| Compound | Theory | Remark | Barrier height Φ_Bn [eV] |
|---|---|---|---|
| single-layer BiOI on a Td-WTe₂ electrode | ML-r2SCAN+rVV10 with HSE06 band edges | this method failed a lab check | -0.1 |
| single-layer WSSe (Se side down) on a Ti₂CCl₂ electrode | ML-r2SCAN+rVV10 with HSE06 band edges | this method failed a lab check | 1.5 |
| single-layer HfSe₂ on a Tl(0001) electrode | ML-r2SCAN+rVV10 with HSE06 band edges | this method failed a lab check | 0.2 |
| monolayer WSi2N4 on Rh(110) | ML-r2SCAN+rVV10 with HSE06 band edges | this method failed a lab check | 0.7 |
| single-layer ZrS₂ on a Re(101̄0) electrode | ML-r2SCAN+rVV10 with HSE06 band edges | this method failed a lab check | 0.7 |
| single-layer PdSe₂ on a Ga(010) electrode | ML-r2SCAN+rVV10 with HSE06 band edges | this method failed a lab check | 0.9 |
| single-layer ZrS₂ on a Mg(0001) electrode | ML-r2SCAN+rVV10 with HSE06 band edges | this method failed a lab check | 0.3 |
| single-layer PtS₂ on a NiAl(110) electrode | ML-r2SCAN+rVV10 with HSE06 band edges | this method failed a lab check | 1.2 |
| monolayer SnSe2 on V(110) | ML-r2SCAN+rVV10 with HSE06 band edges | this method failed a lab check | 0.6 |
| monolayer BiOBr on AuAl2(111) | ML-r2SCAN+rVV10 with HSE06 band edges | this method failed a lab check | -0.5 |
| monolayer InSe on Ca2N | ML-r2SCAN+rVV10 with HSE06 band edges | this method failed a lab check | 0.4 |
| single-layer WSi₂N₄ on a NbS₂ electrode | ML-r2SCAN+rVV10 with HSE06 band edges | this method failed a lab check | 2.4 |
| single-layer WSSe (Se side down) on a Cu₃Au(111) electrode | ML-r2SCAN+rVV10 with HSE06 band edges | this method failed a lab check | 0.9 |
| single-layer HfS₂ on an In(101) electrode | ML-r2SCAN+rVV10 with HSE06 band edges | this method failed a lab check | 0.2 |
| single-layer MoSi₂N₄ on a Pd(111) electrode | ML-r2SCAN+rVV10 with HSE06 band edges | this method failed a lab check | 0.7 |
| single-layer MoSe₂ on a Pb(100) electrode | ML-r2SCAN+rVV10 with HSE06 band edges | this method failed a lab check | 0.5 |
| single-layer SnO on a Mg(101̄0) electrode | ML-r2SCAN+rVV10 with HSE06 band edges | this method failed a lab check | 1.5 |
| monolayer GaSe on TiN(110) | ML-r2SCAN+rVV10 with HSE06 band edges | this method failed a lab check | 0.9 |
| single-layer InSe on a Ti₃C₂Cl₂ electrode | ML-r2SCAN+rVV10 with HSE06 band edges | this method failed a lab check | 0.6 |
| single-layer SnS on an Al(110) electrode | ML-r2SCAN+rVV10 with HSE06 band edges | this method failed a lab check | 0.8 |
| single-layer WSSe (Se side down) on an Al(110) electrode | ML-r2SCAN+rVV10 with HSE06 band edges | this method failed a lab check | 0.7 |
| monolayer α-In2Se3 (tetrahedral In down) on IrO2(110) | ML-r2SCAN+rVV10 with HSE06 band edges | this method failed a lab check | 0.7 |
| single-layer BiOI on an Os(101̄0) electrode | ML-r2SCAN+rVV10 with HSE06 band edges | this method failed a lab check | -0.4 |
| monolayer BiOI on Sn(101) | ML-r2SCAN+rVV10 with HSE06 band edges | this method failed a lab check | -0.4 |
| single-layer GeS on a Ta₂Se electrode | ML-r2SCAN+rVV10 with HSE06 band edges | this method failed a lab check | 0.8 |
| monolayer GaSe on RhTe2 | ML-r2SCAN+rVV10 with HSE06 band edges | this method failed a lab check | 1.5 |
| single-layer ZrNCl on a TiC(100) electrode | ML-r2SCAN+rVV10 with HSE06 band edges | this method failed a lab check | 0.2 |
| monolayer Bi2Te3 on Tl(10-10) | ML-r2SCAN+rVV10 with HSE06 band edges | this method failed a lab check | -0.8 |
| single-layer GaTe on a Zn(0001) electrode | ML-r2SCAN+rVV10 with HSE06 band edges | this method failed a lab check | 0.6 |
| single-layer ZrNCl on a Cd(0001) electrode | ML-r2SCAN+rVV10 with HSE06 band edges | this method failed a lab check | 0.1 |
| single-layer SnSe on a Sb(011̄2) electrode | ML-r2SCAN+rVV10 with HSE06 band edges | this method failed a lab check | 0.9 |
| single-layer SnSe₂ on a PdTe₂ electrode | ML-r2SCAN+rVV10 with HSE06 band edges | this method failed a lab check | 0.2 |